Calculated results with some random noise added

## A-La2O3, complex of an Y dopant on a La site and an Y dopant on a La site
approximate hybrid DFT (HSE06) results
remark: a level of Y_La(-1) may be missing
E_bind for (Y_La-Y_La)⁻¹ from Y_La⁻¹ + Y_La⁰ (isolated defects minus complex): 0.17 eV

## c-BN, complex of a Be dopant on a B site and H in an interstitial position
approximate hybrid DFT (HSE06) results
E_bind for neutral pair from neutral constituents (isolated defects minus complex): 6.1 eV

## 3C-SiC [F-43m, No. 216], complex of a B dopant on a Si site and a N dopant on a C site
approximate hybrid DFT (HSE06) results
E_bind for (B_Si-N_C)⁰ from B_Si⁻¹ + N_C⁺¹ (isolated defects minus complex): 0.94 eV

## wurtzite AlN, complex of a B dopant on an Al site and a Mg dopant on an Al site
approximate hybrid DFT (HSE06) results
E_bind for (B_Al-Mg_Al)⁻¹ from B_Al⁰ + Mg_Al⁻¹ (isolated defects minus complex): 0.12 eV

## diamond cubic Si [Fd-3m], Zn on Si's site next to interstitial C
approximate hybrid DFT (HSE06) results
remark: Zn_Si–C_i(+1) can rearrange into a lower defect; Zn_Si–C_i(+1) has rearranged away from the named sites; the host may rearrange around Zn_Si–C_i(+1); Zn_Si–C_i can rearrange into a lower defect
E_bind for Fermi level at the valence band maximum (isolated defects minus complex): 2 eV

## o-HfO2 [Pca21, No. 29], complex of a F dopant on an O site and an O interstitial
approximate hybrid DFT (HSE06) results
remark: the host may rearrange around F_O–O_i(0)
E_bind for neutral pair from neutral constituents (isolated defects minus complex): 3.16 eV

## α-Al2O3 [R-3c], Hf on Al's site next to Zr on Al's site
approximate hybrid DFT (HSE06) results
remark: some electrons of Hf_Al–Zr_Al(-3) may be the host's own; some electrons of Hf_Al(-2) may be the host's own
E_bind for (Hf_Al-Zr_Al)⁻³ from Hf_Al⁻² + Zr_Al⁻¹ (isolated defects minus complex): 1.89 eV

## HfSiO4 [I41/amd, No. 141], complex of a Si-on-Hf antisite defect and a Si-on-Hf antisite defect
approximate hybrid DFT (HSE06) results
remark: the host may rearrange around Si_Hf(+2)
E_bind for (Si_Hf-Si_Hf)⁺³ from Si_Hf⁺¹ + Si_Hf⁺² (isolated defects minus complex): 1.42 eV

## quartz-type GeO2, complex of a N dopant on an O site and an O vacancy
approximate hybrid DFT (HSE06) results
remark: N_O–v_O(0) has rearranged away from the named sites
E_bind for neutral pair from neutral constituents (isolated defects minus complex): 1.38 eV

## β-Ga2O3 [C2/m], Sn on Ga's site next to a vacancy of Ga
approximate hybrid DFT (HSE06) results
remark: Sn_Ga–v_Ga(+2) can rearrange into a lower defect; the host may rearrange around Sn_Ga–v_Ga(+2); Sn_Ga–v_Ga can rearrange into a lower defect; v_Ga(+1) can rearrange into a lower defect; the host may rearrange around v_Ga(+1); v_Ga can rearrange into a lower defect
E_bind for (Sn_Ga-V_Ga)⁺² from Sn_Ga⁺¹ + V_Ga⁺¹ (isolated defects minus complex): 0.11 eV

## HfZrO4 [Pc], F on O's site next to a vacancy of Hf, an ordered alloy
approximate hybrid DFT (HSE06) results
remark: the host may rearrange around F_O–v_Hf(0); F_O–v_Hf can rearrange into a lower defect; the host may rearrange around v_Hf(-1); v_Hf can rearrange into a lower defect
E_bind for (F_O-V_Hf)⁰ from F_O⁺¹ + V_Hf⁻¹ (isolated defects minus complex): 0.83 eV

## α-quartz SiO2 [P3221], Ge on Si's site next to P on Si's site
approximate hybrid DFT (HSE06) results
remark: the host may rearrange around Ge_Si–P_Si(-1)
E_bind for (Ge_Si-P_Si)⁻¹ from Ge_Si⁰ + P_Si⁻¹ (isolated defects minus complex): 0.68 eV

## wurtzite GaN [P63mc, No. 186], complex of a Mn dopant on a Ga site and F in an interstitial position
approximate hybrid DFT (HSE06) results
remark: Mn_Ga–F_i can rearrange into a lower defect; F_i can rearrange into a lower defect
E_bind for neutral pair from neutral constituents (isolated defects minus complex): 1.43 eV

## InGaZnO4 [P2/m, No. 10], complex of a Mg dopant on a Zn site and a Zn-on-Ga antisite defect, chemically ordered alloy
approximate hybrid DFT (HSE06) results
E_bind for (Mg_Zn-Zn_Ga)⁻¹ from Mg_Zn⁰ + Zn_Ga⁻¹ (isolated defects minus complex): -0.35 eV

## diamond-cubic Ge, complex of a substitutional B atom and a lattice vacancy
approximate hybrid DFT (HSE06) results
E_bind for (B_Ge-V_Ge)⁻¹ from B_Ge⁻¹ + V_Ge⁰ (isolated defects minus complex): -0.08 eV

## sinoite (Si2N2O), complex of a F dopant on an O site and an O vacancy
approximate hybrid DFT (HSE06) results
E_bind for (F_O-V_O)⁻¹ from F_O⁻¹ + V_O⁰ (isolated defects minus complex): 0.32 eV

## diamond (C), complex of a substitutional B atom and a substitutional S atom
approximate hybrid DFT (HSE06) results
E_bind for Fermi level at the valence band maximum (isolated defects minus complex): 2.9 eV

## wurtzite BeO [P63mc], Li on Be's site next to a vacancy of Be
approximate hybrid DFT (HSE06) results
remark: Li_Be–v_Be can rearrange into a lower defect
E_bind for (Li_Be-V_Be)⁰ from Li_Be⁻¹ + V_Be⁺¹ (isolated defects minus complex): 0.48 eV

## c-In2O3, complex of a Mg dopant on an In site and a Zn dopant on an In site
approximate hybrid DFT (HSE06) results
remark: the host may rearrange around Mg_In–Zn_In(+1); the host may rearrange around Zn_In(+1)
E_bind for (Mg_In-Zn_In)⁺¹ from Mg_In⁰ + Zn_In⁺¹ (isolated defects minus complex): 1.68 eV

## β-Si3N4 [P63/m], P on Si's site next to Si on N's site
approximate hybrid DFT (HSE06) results
remark: some electrons of P_Si–Si_N(-3) may be the host's own; P_Si–Si_N can rearrange into a lower defect
E_bind for (P_Si-Si_N)⁻³ from P_Si⁻² + Si_N⁻¹ (isolated defects minus complex): 3.3 eV

## cubic Sc2O3, complex of a Si dopant on a Sc site and an O vacancy
approximate hybrid DFT (HSE06) results
E_bind for Fermi level at the host's own trapped hole's level (isolated defects minus complex): 0.75 eV

## baddeleyite (ZrO2), complex of a Ca dopant on a Zr site and a Mg dopant on a Zr site
approximate hybrid DFT (HSE06) results
remark: the host may rearrange around Ca_Zr–Mg_Zr(-1)
E_bind for (Ca_Zr-Mg_Zr)⁻¹ from Ca_Zr⁻¹ + Mg_Zr⁰ (isolated defects minus complex): 1.27 eV

## zinc-blende CdTe [F-43m, No. 216], complex of a Ga dopant on a Cd site and H in an interstitial position
approximate hybrid DFT (HSE06) results
E_bind for neutral pair from neutral constituents (isolated defects minus complex): 1.96 eV

## zinc-blende AlAs [F-43m, No. 216], complex of a Be dopant on an Al site and H in an interstitial position
approximate hybrid DFT (HSE06) results
remark: Be_Al–H_i(-2) is lower with its parts further apart
E_bind for (Be_Al-H_i)⁻² from Be_Al⁻¹ + H_i⁻¹ (isolated defects minus complex): -0.5 eV

## α-SnO, complex of a K dopant on a Sn site and an Y dopant on a Sn site
approximate hybrid DFT (HSE06) results
E_bind for Fermi level in the middle of the gap (isolated defects minus complex): 0.36 eV